# Machine-learning estimates for known or invented materials (not first-principles results)

ML-HSE run on Ba2Zr7O16 (space group #148), (10-11) facet, from the bulk band edges finished: ionization potential = 6.9 eV
ML-r2SCAN+rVV10 run on amorphous Ge0.56Nb0.37Li0.07O2.08 (remark: a learned potential made the glass) finished: formation energy = -2.2 eV/atom
ML-r2SCAN+rVV10 run on amorphous Nb22Se72Te6 (remark: a learned potential made the glass) finished: formation energy = -0.4 eV/atom
ML-r²SCAN run on Sr2BN2Cl (space group Pnma) finished: hole mass = 3.0 m_e
ML-r²SCAN run on Rb2GdGaSr4O12 (space group C2/c) finished: mean electron effective mass = 1.1 electron masses
ML-r2SCAN+rVV10 run on MgInSbTe (space group #2) finished: predicted band gap = 1.1 eV
ML-HSE06 with spin–orbit coupling run on interface of GaSb with In0.25Al0.75As0.75Sb0.25 grown on In0.1875Al0.8125P(001) (remark: this method failed a lab check) finished: electron barrier from the first layer into the second = -0.1 eV
ML-r²SCAN run on Co3Ni3PtS4 (space group #215) finished: plasma frequency = 2.1 eV
ML-r2SCAN+U run on CrTi2(PO4)3 (space group #15) finished: shear modulus = 61 GPa
ML-RPBE run on GeIr2O6 (space group #51), (001) facet finished: adsorption energy of Cl by RPBE = 0.6 eV
ML-r2SCAN+rVV10 run on bilayer HgTaSe3 (remark: this method failed a lab check) finished: work of separation = 0.34 J/m²
ML-HSE06 with spin–orbit coupling run on interface of In0.4375Ga0.5625As0.9375P0.0625 with AlAsSb (Sb content 18.75%) grown on In0.3Ga0.7As(001) (remark: this method failed a lab check) finished: electron barrier from the first layer into the second = 0.6 eV